Surrogate-model predictions

With estimated HSE06, we obtain for the complex formed by copper replacing hafnium and strontium replacing hafnium in baddeleyite-type hafnium oxide (remark: shallow levels aren't counted) a (2-/1-) thermodynamic transition level above the valence band edge of 1.61 eV.